film of Ta6S(10-1) on MgO(100) | ML-r²SCAN+rVV10 | interface dipole 2.1 eV
film of KAuO2(010) on La2SiO5(100) | ML-r²SCAN+rVV10 | interface dipole -1.2 eV
film of ThTe(110) on Cu2O(110) | ML-r²SCAN+rVV10 | interface dipole -1.0 eV
film of Ca2AsI(10-14) on RbHoSe2(11-20), coincidence cell 2 | ML-r²SCAN+rVV10 | interface dipole 0.3 eV
film of NiAl(111) on HgF2(111) | ML-r²SCAN+rVV10 | interface dipole -1.9 eV
Ia-3 Y2O3(110) on Imma Zn2SnO4(100) [spinel (110)] | ML-r²SCAN+rVV10 | interface dipole -1.8 eV
P-3m1 CaCd2As2(10-11) on Pnnm FeSe2(101) | ML-r²SCAN+rVV10 | interface dipole -0.8 eV
film of GaSb(100) on TmN(100) | ML-r²SCAN+rVV10 | interface dipole 1.5 eV
film of Rb2SnCl6(111) on Mg2Sn(111) | ML-r²SCAN+rVV10 | interface dipole 1.0 eV
film of Dy2O2Te(101) on SrMnO3(100) | ML-r²SCAN+rVV10 | interface dipole -3.1 eV
film of SrN2O6(110) on YCrO3(100) | ML-r²SCAN+rVV10 | interface dipole -0.1 eV
film of CdZnTe2(100) [zincblende (110)] on HfS2(0001), coincidence cell 2 | ML-r²SCAN+rVV10 | interface dipole -0.1 eV
film of PtCoO2(0001) on GeSe(100) | ML-r²SCAN+rVV10 | interface dipole 1.4 eV
film of ZrNi3(0001) on CrCl3(0001) | ML-r²SCAN+rVV10 | interface dipole -0.7 eV
film of SrF2(111) on BeO(10-10) | ML-r²SCAN+rVV10 | interface dipole -1.2 eV
film of LaB6(111) on Ca2GeO4(010), coincidence cell 2 | ML-r²SCAN+rVV10 | interface dipole 1.7 eV
film of SrCaSn(100) on rhombohedral LaAlO3(0001), coincidence cell 3 | ML-r²SCAN+rVV10 | interface dipole -0.1 eV
film of Rh(100) on NaRhO2(10-14) | ML-r²SCAN+rVV10 | interface dipole 1.5 eV
film of YGe3(021) on MoO3(100) | ML-r²SCAN+rVV10 | interface dipole -2.5 eV
film of Cs2S(001) on LaGaO3(001) | ML-r²SCAN+rVV10 | interface dipole -1.8 eV
R-3m BaNiF6(11-20) on Cmcm DyCl3(010) | ML-r²SCAN+rVV10 | interface dipole 0.2 eV
Pnma Ca3SiO(110) on C2/m Ga2O3(100) | ML-r²SCAN+rVV10 | interface dipole -1.2 eV
film of NaF(100) on Sb2Te3(0001) | ML-r²SCAN+rVV10 | interface dipole -0.2 eV
P63/m Nb3Te4(11-20) on P21/c SrNb2O6(101) | ML-r²SCAN+rVV10 | interface dipole 0.7 eV